# Machine-learning estimates for materials that may not exist

Ba$_3$TeSe$_2$ (P$\bar{3}$m1, #164), substitutional C on the Se site, in the growth limit that most favours this defect / ML-r2SCAN+rVV10 with HSE06 band edges (remark: further charges may be stable) / formation energy with the Fermi level at midgap 3.3 eV
Ba$_5$Ru$_3$O$_{12}$ (Pnma, #62), H interstitial / an ML model of the study of a defect (r2SCAN, against HSE06's band edges) (remark: further charges may be stable) / formation energy of the defect with the Fermi level at mid-gap, under growth conditions that favour it 0.2 eV
Ca$_2$AlZnIn$_4$P$_7$ (P2$_1$/c, #14), Zn self-interstitial, in the growth limit that most favours this defect / ML-r2SCAN+rVV10 with HSE06 band edges (remark: further charges may be stable) / formation energy with the Fermi level at midgap 1.8 eV
BeSnAsP (Cc, #9), P vacancy, in the growth limit that most favours this defect / ML-r2SCAN with HSE06 band edges (remark: further charges may be stable) / formation energy with the Fermi level at midgap 1.7 eV
BaMg$_3$Ge$_2$O$_8$ (P$\bar{1}$, #2), Ge on the Mg site, in the growth limit that most favours this defect / ML-r2SCAN with HSE06 band edges (remark: further charges may be stable) / formation energy with the Fermi level at midgap 0.2 eV
Dy$_2$O$_3$ (C2/m, #12), substitutional N on the O site, in the growth limit that most favours this defect / ML-r2SCAN with HSE06 band edges (remark: further charges may be stable) / formation energy with the Fermi level at midgap 1.0 eV
SnO$_2$ (P2$_1$/c, #14), Ag interstitial, in the growth limit that most favours this defect / ML-r2SCAN+rVV10 with HSE06 band edges (remark: further charges may be stable) / formation energy with the Fermi level at midgap 3.0 eV
Zn$_3$AsON$_3$ (Cm, #8), substitutional Cl on the O site, in the growth limit that most favours this defect / ML-r2SCAN with HSE06 band edges (remark: further charges may be stable) / formation energy with the Fermi level at midgap 1.0 eV
In$_4$Cu$_4$Te$_9$ (Pnma, #62), substitutional Ge on the Te site, in the growth limit that most favours this defect / ML-r2SCAN with HSE06 band edges (remark: further charges may be stable) / formation energy with the Fermi level at midgap 1.3 eV
Cd2GeO4 (Pnma), interstitial O, in the growth that favours it most / ML-r2SCAN with HSE06 band edges (remark: further charges may be stable) / formation energy with the Fermi level at midgap 2.7 eV
CdTe (F$\bar{4}$3m, #216), Te vacancy, in the growth limit that most favours this defect / ML-r2SCAN with HSE06 band edges (remark: further charges may be stable) / formation energy with the Fermi level at midgap 1.6 eV
Lu$_3$AgSiS$_7$ (P6$_3$, #173), S vacancy, in the growth limit that most favours this defect / ML-r2SCAN with HSE06 band edges (remark: further charges may be stable) / formation energy with the Fermi level at midgap 1.9 eV